Predictions of a model fitted to DFT for possibly hypothetical materials

ML-r2SCAN+rVV10 gives Cs3VTe3Se (space group Pnma) a m_h* of 1.92 m0.
ML-r2SCAN+rVV10 gives C30H37NO6 (space group P1) a m_h* of 16.3 m0.
ML-r2SCAN+rVV10 predicts that PbCd2Cl6 (space group P-31m) has a m_h* of 1.10 m0.
ML-r2SCAN+rVV10 gives BSeAs (space group P-1) a m_h* of 0.68 m0.
ML-r2SCAN gives potassium sodium indium oxide (K3Na2InO4) (space group P21/c) a m_h* of 12.4 m0.
ML-r2SCAN+rVV10 gives CuZnBeGaS4 (space group P2221) a m_h* of 1.31 m0.
ML-r2SCAN predicts that InAl7N8 (space group Cm) has a m_h* of 1.88 m0.
ML-r2SCAN predicts that barium thallium scandium oxide (Ba6Tl2Sc4O15) (space group P2/c) has a m_h* of 2.44 m0.